These calculated values have been blurred a little, so none is exact

Compound, Symmetry, System, Functional, Remark, Result
Si3N4, P63/m, "mobile interstitial Al with charge +3, β-phase", approximate HSE06, -, energy barrier for diffusion (excluding formation) (along [0 0 1]) 0.49 eV
ZnS, F-43m, "interstitially diffusing Ga carrying total charge +1, zinc-blende", approximate r2SCAN, -, hopping barrier for long-range diffusion (in all three dimensions) 0.14 eV
SiC, F-43m, "vacancy-mediated O diffusion, 3C, on Si's site, paired with a vacancy of Si, charge 0, unpaired electrons: 2", approximate r2SCAN, "The search reached its limit of time before it had tried every likely hop, so a lower path is likelier than usual; In r2SCAN the search met a form with two or more host atoms on other elements' sites, 4.7 eV under the path's top; The r2SCAN search in 128 sites also met a path whose top is at only about 6.1 eV; If the spin changes on the way, to 0 unpaired electrons, the barrier in r2SCAN could be as low as 4.90 eV, or lower if opposite spins part; If the spin changes on the way, to 0 unpaired electrons, the barrier in HSE06 could be as low as 5.23 eV, or lower if opposite spins part; In r2SCAN, in the smaller cell, this record's own spin lies at only 5.03 eV at the highest saddle of the path with 0 unpaired electrons", activation energy for migration (in all three dimensions) 7.15 eV
ZrSiO4, I41/amd, "migration of interstitial tungsten, zircon-type, charge +2, unpaired electrons: 2", approximate HSE06, "If the spin changes on the way, to 0 unpaired electrons, the barrier in r2SCAN could be as low as 0.99 eV; If the spin changes on the way, to 0 unpaired electrons, the barrier in HSE06 could be as low as 1.05 eV", migration barrier (along [0 0 1]) 0.89 eV
Al2O3, R-3c, "mobile interstitial Fe, q = +3, corundum, unpaired electrons: 1", approximate r2SCAN, "1 of the search's elastic bands or relaxations gave no result, which could hide a lower path; If the spin changes on the way, to 3 unpaired electrons, the barrier in r2SCAN in the smaller cell could be as low as 3.35 eV; If the spin changes on the way, to 5 unpaired electrons, the barrier in r2SCAN could be as low as 2.87 eV; In HSE06 the form with 5 unpaired electrons is 0.38 eV lower, and its own barrier is 2.80 eV", hopping barrier for long-range diffusion (along [0 0 1]) 4.2 eV
Mo, -, "F on interstitial sites, bcc", approximate r2SCAN, -, migration energy (in all three dimensions) 0.66 eV
bcc Nb, -, Mg_Nb bound to a nearest-neighbour Nb vacancy, approximate r2SCAN, -, activation energy for migration (in all three dimensions) 0.5 eV
BAs, F-43m, "+2 state of interstitial Ge, zinc-blende", approximate r2SCAN, "In r2SCAN a form with the displaced host atom further from the guest, or the host further rearranged, lies up to 0.7 eV below the lowest compact form", migration enthalpy (in all three dimensions) 2.08 eV
HfO2, Pca21, "interstitial C diffusion, polar orthorhombic, charge -2", approximate r2SCAN, -, migration energy (along [0 0 1]) 1.61 eV
WS2, P63/mmc, "diffusing H interstitials with charge +1, bulk 2H", approximate r2SCAN, -, migration enthalpy (within the (0 0 1) plane) 0.51 eV
AlAs, F-43m, "interstitial Zr diffusion, zinc-blende, charge +1, unpaired electrons: 3", approximate r2SCAN, "If the spin changes on the way, to 1 unpaired electrons, the barrier in r2SCAN could be as low as 1.82 eV", rate-limiting migration barrier (in all three dimensions) 2.3 eV
GeO2, -, "Zr on interstitial sites in charge state +4, rutile", approximate r2SCAN, "In r2SCAN a form with the displaced host atom further from the guest, or the host further rearranged, lies up to 0.6 eV below the lowest compact form", rate-limiting migration barrier (in all three dimensions) 1.81 eV
TiO2, -, "+4 state of Ru on interstitial sites, anatase, unpaired electrons: 2", approximate r2SCAN, -, migration barrier (in all three dimensions) 1.3 eV
YF3, Pnma, "B migration by the interstitial mechanism, orthorhombic, charge +3", approximate r2SCAN, -, migration barrier (along [0 1 0]) 1.21 eV
ZnTe, -, "interstitial Ag atom [+1], zinc-blende", approximate r2SCAN, -, rate-limiting migration barrier (in all three dimensions) 0.18 eV
germanium, -, "diffusing Mn interstitials carrying total charge +1, unpaired electrons: 4", approximate r2SCAN, "At the lowest form or the saddle a carrier is only weakly bound, and spreads over much of the supercell", activation energy for migration (in all three dimensions) 0.42 eV
Y2O3, -, "mobile interstitial H in the +1 charge state, bixbyite", approximate r2SCAN, -, migration barrier (in all three dimensions) 0.46 eV
AlN, P63mc, "Ca(Al) diffusing via V(Al) in charge state -4, wurtzite", approximate r2SCAN, "The guest and the vacancy have formal charges of one sign, so they may repel, and be kept together only by the definition", hopping barrier for long-range diffusion (within the (0 0 1) plane) 2.6 eV
C, Fd-3m, "substitutional N on the C sublattice diffusing with a C vacancy in charge state 0, diamond-cubic, unpaired electrons: 1", approximate r2SCAN, -, diffusion barrier (in all three dimensions) 5.48 eV
LaAlO3, -, "Cl_O–V_O pair with charge +1, rhombohedral", approximate r2SCAN, "The final single points moved r2SCAN's barrier by +0.20 eV, so it depends on the k-points, or on which electronic state a run finds", migration barrier (at least along [1 1 0]) 2.94 eV
GaAs, F-43m, "Hf migration by the interstitial mechanism, zinc-blende, charge +1, unpaired electrons: 3", approximate r2SCAN, "The search reached its limit of time before it had tried every likely hop, so a lower path is likelier than usual; If the spin changes on the way, to 1 unpaired electrons, the barrier in r2SCAN could be as low as 0.88 eV", kinetic barrier to long-range diffusion (in all three dimensions) 1.42 eV
ZnSe, -, "Li(Zn) diffusing via V(Zn) carrying total charge -3, zinc-blende", approximate HSE06, "The guest and the vacancy have formal charges of one sign, so they may repel, and be kept together only by the definition", migration energy (in all three dimensions) 0.81 eV
BN, P63/mmc, "C on interstitial sites in charge state -2, hexagonal", approximate r2SCAN, -, diffusion barrier (within the (0 0 1) plane) 1.16 eV
TiC, Fm-3m, "Nb hopping via vacancies, rock-salt, on Ti's site, paired with a vacancy of Ti", approximate r2SCAN, "The search reached its limit of time before it had tried every likely hop, so a lower path is likelier than usual; The C atoms round a vacancy of Ti can bond to each other in many ways, of which a search meets only some", migration barrier (in all three dimensions) 6.62 eV